Approximate values: calculated results with some random noise added.

The approximate DFT-r2SCAN result for the energy of segregation from the silicon interior to the interface of N in place of Ge or Si at the interface of Si0.75Ge0.25 on Si(110) (1.19×10¹⁴ per cm²) (remark: another sort of site lies lower; the alloy is an ordered stand-in) is -0.20 eV.
Approximate DFT-r2SCAN puts the energy of segregation to the interface from within In0.25Ga0.75As for Sn replacing Ga or In at the interface of In0.25Ga0.75As grown on GaAs(001) (1.56×10¹⁴ per cm²) at 0.0 eV.
We report the approximate DFT-r2SCAN energy of segregation to the interface from within Si0.5Ge0.5 for boron occupying Ge or Si lattice sites at the interface of Si0.5Ge0.5 on (111)-oriented silicon (1.95×10¹⁴ per cm²) (remark: the alloy is an ordered stand-in) as about 0.0 eV.
Method: approximate DFT-HSE06; property: energy of segregation to the interface from within In0.5Al0.5P; structure: an interfacial Zn impurity occupying the Al, Ga or In site in the In0.5Al0.5P-on-In0.5Ga0.5P(001) heterostructure (1.55×10¹⁴ per cm²); value: -0.20 eV.
For a system consisting of Se in place of Ge or Si at the interface of Ge on Si(001) (0.84×10¹⁴ per cm²), the approximate DFT-r2SCAN energy of segregation from the germanium interior to the interface is -0.1 eV.
Density functional theory with approximate DFT-r2SCAN puts the energy of segregation to the interface from within Si0.75Ge0.25 for zinc occupying Ge or Si lattice sites at the interface of Si0.75Ge0.25 on (110)-oriented silicon (1.19×10¹⁴ per cm²) (remark: the alloy is an ordered stand-in) at about 0.13 eV.
Using approximate DFT-HSE06, we find that the energy of segregation to the interface from within Al0.25Ga0.75N for Cd replacing Al or Ga at the interface of Al0.25Ga0.75N grown on GaN(0001) (2.85×10¹⁴ per cm²) is about 0.02 eV.
Question: For C in place of As at the interface of AlAs on GaAs(001) (1.56×10¹⁴ per cm²), what is the energy of segregation to the interface from within AlAs in approximate DFT-r2SCAN? Answer: -0.13 eV.
Approximate DFT-HSE06 puts the energy of segregation to the interface from within InP for Sn replacing Ga or In at the interface of In0.5Ga0.5As grown on InP(001) (1.43×10¹⁴ per cm²) at -0.18 eV.
The approximate DFT-r2SCAN data give the energy of segregation to the interface from within In0.25Ga0.75N for As incorporated on the N sublattice at the In0.25Ga0.75N-on-GaN(0001) interface (2.85×10¹⁴ per cm²) as about -0.2 eV.
Going by approximate DFT-HSE06, the energy of segregation to the interface from within GaAs for F as an interstitial at the interface of GaAs on Ge(001) (1.55×10¹⁴ per cm²) should be about -0.3 eV.
Using approximate DFT-r2SCAN, we find that the energy of segregation to the interface from within Si0.5Ge0.5 for an interstitial hydrogen impurity at the film-substrate interface of Si0.5Ge0.5 on Si(001) (0.84×10¹⁴ per cm²) (remark: the alloy is an ordered stand-in) is -0.1 eV.
Using approximate DFT-HSE06, we find that the energy of segregation from the germanium interior to the interface for substitutional Sn on Ge or Si sites at the Ge/Si(111) interface (1.95×10¹⁴ per cm²) is -0.08 eV.
The approximate DFT-HSE06 value of the energy of segregation from the germanium interior to the interface for beryllium replacing germanium or silicon at the interface of Si0.5Ge0.5 grown on (001)-oriented germanium (1.55×10¹⁴ per cm²) (remark: the alloy is an ordered stand-in) is about 0.13 eV.
Q: What is the approximate DFT-HSE06 energy of segregation to the interface from within In0.5Al0.5As for interstitial F at the In0.5Al0.5As/In0.5Ga0.5As(001) interface (1.44×10¹⁴ per cm²)? A: about -0.1 eV.
With exchange and correlation described by approximate DFT-HSE06, the energy of segregation to the interface from within Si0.75Ge0.25 for thallium occupying germanium or silicon sites at the interface of silicon grown on (001)-oriented Si0.75Ge0.25 (1.66×10¹⁴ per cm²) (remark: the alloy is an ordered stand-in) is about 0.05 eV.
In the case of an interstitial sodium impurity at the film-substrate interface of Si0.5Ge0.5 on Si(001) (1.69×10¹⁴ per cm²) (remark: the alloy is an ordered stand-in), the energy of segregation from the silicon interior to the interface from approximate DFT-HSE06 is -0.20 eV.
The approximate DFT-r2SCAN functional places the energy of segregation to the interface from within Si0.25Ge0.75 for the Ge/Si0.25Ge0.75(001) heterojunction with an interfacial Ge or Si atom replaced by C (0.79×10¹⁴ per cm²) (remark: the alloy is an ordered stand-in) at -0.14 eV.
